# Predictions of a model fitted to DFT for real and hypothetical materials

NaLiY₂WS₆ in P1
functional: ML-r2SCAN+rVV10 shifted to the HSE06 gap
direct-transition absorption onset at α = 10 × 10⁴ cm⁻¹: 1.98 eV

Tl₂Th₂O₇ in C2/m
functional: ML-r2SCAN shifted to the HSE06 gap
direct-transition absorption onset at α = 10 × 10⁴ cm⁻¹: 3.71 eV

Na3RhH8 in I-42m
functional: ML-r2SCAN shifted to the HSE06 gap
direct-transition absorption onset at α = 10 × 10⁴ cm⁻¹: 4.07 eV

K2(NO2)Br in Pbca
functional: ML-r2SCAN+rVV10 shifted to the HSE06 gap
direct-transition absorption onset at α = 10 × 10⁴ cm⁻¹: 5.06 eV

TeO₃ in P2₁/c
functional: ML-r2SCAN shifted to the HSE06 gap
direct-transition absorption onset at α = 10 × 10⁴ cm⁻¹: 4.11 eV

C₄H₉KO₇ in P1̄
functional: ML-r2SCAN+rVV10 shifted to the HSE06 gap
direct-transition absorption onset at α = 10 × 10⁴ cm⁻¹: 6.90 eV

KNiO₃ in P2₁/c
functional: ML-r2SCAN+U shifted to the HSE06 gap
direct-transition absorption onset at α = 10 × 10⁴ cm⁻¹: 2.94 eV

Cu₂CdF₆ in I4/mmm
functional: ML-r2SCAN shifted to the HSE06 gap
direct-transition absorption onset at α = 10 × 10⁴ cm⁻¹: 4.90 eV